Surrogate-model predictions for materials that may not exist (not calculations)

When TiZr3Sn4O12 (Pc) is calculated with ML-G0W0 with spin-orbit coupling, the estimated E_g is 3.52 eV.
When CaUO2(SeO3)2 (P-1, #2) is calculated with ML-HSE06 hybrid DFT, the estimated E_g is 3.80 eV.
We ran ML-HSE06 hybrid DFT on Mo(AsO4)F (C2/c) and found that its estimated E_g is 3.37 eV.
When RuCr2VO6 (C2/c, #15) is calculated with ML-HSE06 hybrid DFT, the estimated E_g is 2.02 eV.
When La3RhGe3 (C2/m, #12) is calculated with ML-HSE06 hybrid DFT, the estimated E_g is 0.00 eV.
When Na3AlCr2S6 (C2/m, #12) is calculated with ML-DD-RSH-CAM with spin-orbit coupling, the estimated E_g is 3.37 eV.
When SiAs4PW (C2, #5) is calculated with ML-HSE06 hybrid DFT, the estimated E_g is 1.07 eV.
We ran ML-HSE06 hybrid DFT on Np6NSe8O33F9 (P1, #1) and found that its estimated E_g is 3.22 eV.
When Gd2TiO5 (Pnma, #62) is calculated with ML-DD-r2SCANH with spin-orbit coupling, the estimated E_g is 6.10 eV.
When Sc31AsO64 (Cm) is calculated with ML-HSE06 hybrid DFT, the estimated E_g is 5.16 eV.
When Tl(H2Se)(SeH) (Cmc21) is calculated with ML-HSE06 hybrid DFT, the estimated E_g is 2.23 eV.
We ran ML-HSE06 hybrid DFT on InRhVO6 (Pm, #6) and found that its estimated E_g is 1.13 eV.